These calculated values have been blurred a little, so none is exact.

Density functional theory with approximate r2SCAN puts the migration barrier within the (0 0 1) plane for ruthenium hopping between interstitial positions in hexagonal aluminum nitride (P63mc, no. 186, wurtzite, +2 charge state) at about 3.43 eV.
The approximate LDA (Quantum ESPRESSO, on a learned potential's structure) result for the grain boundary segregation energy per defect of a Σ5(210) grain boundary in copper with sulfur segregated to interstitial site 1 is -1.3 eV.
We report the approximate r2SCAN upper limit of the migration energy for three-dimensional diffusion for nitrogen hopping between interstitial positions in trigonal lanthanum oxide (P-3m1, no. 164, hexagonal, +3 charge state) as 2.0 eV.
Using approximate r2SCAN, we find that the unrelaxed work of separation for the Pt3Mg/a-Al2O3 interface (remark: a learned potential made the glass) is 1.43 J/m^2.
Within approximate r2SCAN, the Gibbs free energy of grain boundary segregation for the Te impurity in Co at T = 800 K comes to -1.28 eV.
